Properties predicted by machine learning (not first-principles results):

Within ML-HSE, interstitial O in MgSr(CO3)2 (P321) (remark: further charges may be stable) is found to have a (0/-) defect level above the top of the valence band of 2.63 eV.
indium titanate(010) surface (Cmc21) was studied in ML-r²SCAN, where its surface formation energy equals 1.09 J/m2.
non-crystalline Co-Si-Cr-B (15 at.% Si, 10 at.% Cr and 5 at.% B, balance Co) was studied in ML-r²SCAN (remark: a learned potential made the glass), where its density ρ equals 7.79 g/cc.
MgZr3Zn2O9 (Cmce) was studied in ML-HSE, where its predicted band gap equals 4.67 eV.
Ti4VNi3 (P4/mmm) was studied in ML-r²SCAN, where its modulus of rigidity equals 43.3 GPa.
Within ML-HSE, the Te_Sb defect in AgPtSbO3 (P212121) (remark: further charges may be stable) is found to have a (+/0) defect level above the top of the valence band of 1.44 eV.
Sc3HfPt4PbBi3 (P-43m) was studied in ML-r²SCAN, where its B0 equals 113 GPa.
HfTa2Hg(210) surface (P4/nmm) was studied in an ML model of the study of adsorption in HSE06+D4 (starting from r2SCAN's structures), where its HSE06+D4 adsorption energy of hydrogen equals -1.11 eV.
Within ML-r2SCAN+rVV10, the (01-12) surface of Zn2N (R-3m) is found to have a work function of 4.20 eV.
ZrBHfON glass (16.6 at.% Zr, 12.2 at.% B, 10.7 at.% Hf, 35.7 at.% O and 24.8 at.% N) was studied in ML-r²SCAN (remark: a learned potential made the glass), where its low-frequency dielectric constant equals 20.5.
Within ML-r2SCAN with HSE06 band edges, ErPt3/4H-SiC(0001) (remark: this method failed a lab check; 4f levels left out) is found to have an electron Schottky barrier of 1.57 eV.
Within ML-r2SCAN+rVV10, Pb7TeI12 (R-3) is found to have a predicted band gap of 2.27 eV.